# Approximate values from a learned model for real and hypothetical materials

When barium platinum zinc boride (Ba₂Pt₆ZnB) (No. 166) is calculated with ML-r2SCAN, the resistivity times mean free path along worst axis is 43.1 ×10⁻¹⁶ Ω m².
When SRu2O5 (Cmcm) is calculated with ML-r2SCAN, the largest atomic moment is 0.66 μB.
When neodymium vanadium sulfide (NdVS₃) (No. 62) is calculated with ML-r2SCAN, the longitudinal sound speed is 5.64 km/s.
When scandium silver selenide (ScAgSe₂) (No. 19) (absolute temperature 300 K) is calculated with ML-r2SCAN, the lattice thermal conductivity is 0.79 W/(m K).